Rough figures, taken from calculations and perturbed at random

| Compound | Symmetry | Case | Theory | Result |
|---|---|---|---|---|
| polar orthorhombic HfO₂ | Pca2₁, no. 29 | (La(Hf)–Vac(O)) defect complex | approximate DFT-HSE06 | binding energy of the complex for La(Hf)× + Vac(O)•• → (La(Hf)–Vac(O))•• (positive if bound) 0.76 eV |
| 4H-SiC | - | (F(C)–P(C)) defect complex | approximate DFT-HSE06 | (1+/0) level relative to the valence band maximum 2.06 eV |